Surrogate-model predictions

Pm-3m FeRh(110) on Pnma BeAl2O4(010) by ML-predicted r²SCAN+rVV10 (remark: this method failed a lab check: work of separation) => work of separation (WoS) 1.47 J m⁻²
fluorite-type PtIn2(110)/orthorhombic CaBr2(110) by ML-predicted r²SCAN+rVV10 (remark: this method failed a lab check: work of separation) => work of separation (WoS) 0.34 J m⁻²
hexagonal VB2(10-11)/tetragonal TiAl(110) by ML-predicted r²SCAN+rVV10 => work of separation (WoS) 3.66 J m⁻²
L12 Ni3Si(110)/orthorhombic SrCaSn(100) by ML-predicted r²SCAN+rVV10 (remark: this method failed a lab check: work of separation) => work of separation (WoS) 2.18 J m⁻²
antifluorite Rh2P(100)/trigonal BaMg2As2(0001) by ML-predicted r²SCAN+rVV10 (remark: this method failed a lab check: work of separation) => work of separation (WoS) 2.32 J m⁻²
hexagonal Ru7B3(0001)/orthorhombic AgCu2PS4(010) by ML-predicted r²SCAN+rVV10 (remark: this method failed a lab check: work of separation) => work of separation (WoS) 2.46 J m⁻²
cubic NbO(100)/CdI2-type PdTe2(0001) by ML-predicted r²SCAN+rVV10 => work of separation (WoS) 2.21 J m⁻²
orthorhombic ZrPtGe(001)/body-centered cubic V(110) by ML-predicted r²SCAN+rVV10 => work of separation (WoS) 4.54 J m⁻²